- amorphous Mg53Si35Sc12 oxide: ML-r²SCAN (remark: a learned potential made the glass) estimated gap with tail states 4.25 eV
- glassy Si–Al–Mg–O (29.4 at.% Si, 3.1 at.% Al, 2.1 at.% Mg and 65.5 at.% O): ML-HSE (remark: a learned potential made the glass) estimated gap with tail states 6.02 eV
- amorphous Al63Se31Y6 oxynitride with 22% N: ML-HSE (remark: a learned potential made the glass) estimated gap with tail states 3.87 eV
- glassy Al–Y–Si–O (18.9 at.% Al, 17.3 at.% Y, 3.1 at.% Si and 60.6 at.% O): ML-r²SCAN (remark: a learned potential made the glass) estimated gap with tail states 4.29 eV